compound	space group	case	method	remark	result
Li4BNbTe2O12	P1	-	ML-r²SCAN+U	-	CBM effective mass 0.9 m_e
Rb5AgO2S	P4/mmm	(113) facet, from the bulk band edges	ML-DFT-HSE06	-	ionisation energy 2.8 eV
MgCd2Te2Se	Cmc21	-	ML-r²SCAN+rVV10	-	shear elastic modulus 14 GPa
TiH2 on Si(111)	-	-	ML-DFT-r2SCAN	-	interface energy E_int 0.9 J m⁻²
SrTiSiO5	C2/c	O monovacancy, at the allowed chemical potentials that minimize its formation energy	ML-r²SCAN with HSE06 band edges	further charges may be stable	formation energy for E_F in the middle of the band gap -2.2 eV
monolayer ZrS3 contacted by Ag(100)	-	-	ML-r²SCAN+rVV10	-	unrelaxed work of adhesion 0.8 J m⁻²
In2O3	Ia-3	Cl on O's site	ML-DFT-r2SCAN	further charges may be stable	(0/−) thermodynamic transition level above the valence band edge 3.1 eV
NiAl(110) in contact with NaCl(110)	-	-	ML-r²SCAN+rVV10	this method failed a lab check	W_sep 0.4 J m⁻²
Bi4Ru4O13	F-43m	neutral O monovacancy, μ_O at the O-rich limit	ML-DFT-r2SCAN	-	E_form 2.6 eV
Pb(111) on MoC(10−11) (tungsten carbide structure)	-	-	ML-r²SCAN+rVV10	this method failed a lab check	W_sep 1.8 J m⁻²
CsSi3P2	C2/m	-	ML-r²SCAN+rVV10	-	predicted band gap E_g 0.9 eV
YCa3N4	I4/mmm	-	ML-DFT-r2SCAN	without LO-TO splitting	highest phonon wavenumber at q = 0 (without LO–TO splitting) 933 cm⁻¹
YIrF7	P21/c	-	ML-DFT-r2SCAN	-	static ε_r 7
amorphous Zr0.8Sr0.16Sc0.04O1.324N0.331	-	-	ML-r²SCAN+rVV10	a learned potential made the glass	gravimetric density 5.2 g/cm³
Ta4Nb10Re15Sb2Mo6N3	P3m1	-	ML-DFT-r2SCAN	-	shear elastic modulus 128 GPa
ReBa	P-6m2	Ba vacancy diffusion, path: the easiest	ML-r²SCAN on a learned potential's paths	-	migration barrier 0.6 eV
ZrTa2Ga4	Immm	(015) facet	ML-DFT-r2SCAN	-	surface energy σ 1.8 J m⁻²
Zn3Mo4W2N6	P4/mbm	-	ML-DFT-r2SCAN	-	E_f -0.3 eV atom⁻¹
amorphous In46W23Sn21Mg10 oxide	-	-	ML-r²SCAN+rVV10	a learned potential made the glass	modulus of elasticity 94 GPa
amorphous As58Ge6Se36	-	-	an ML model of a learned potential	-	specific mass 4.3 g/cm³
Mn2FeO3	Cmcm	-	ML-r²SCAN+U	-	bulk elastic modulus 135 GPa
Pd3B on O-terminated diamond(001)	-	-	ML-r²SCAN with HSE06 band edges	this method failed a lab check	n-type Schottky barrier height 2.8 eV
amorphous 46.4ZnO-34.5GeO2-13.1In2O3-6Ga2O3 (mol%)	-	-	ML-DFT-r2SCAN	a learned potential made the glass	static dielectric constant 12
β-Al1.25In0.25Ga0.5O3/β-(Al0.75In0.25)2O3 interface (substrate: β-Al0.25Ga1.75O3(−201))	-	-	an ML model of a dielectric-dependent hybrid + SOC	this method failed a lab check	valence band offset (first layer relative to the second layer) -0.1 eV